Machine-learning estimates for materials that may not exist (not calculations):

a-Ti<sub>0.6</sub>Ge<sub>0.4</sub>O<sub>2</sub>/SiGe interface
functional: ML-r2SCAN with hybrid band edges
remark: a learned potential made the glass; this method failed a lab check
electron barrier: 0.94 eV

Sr2MnWO6 (Fm-3m)
functional: ML-r2SCAN+U
remark: without LO-TO splitting
highest zone-center phonon: 855 cm⁻¹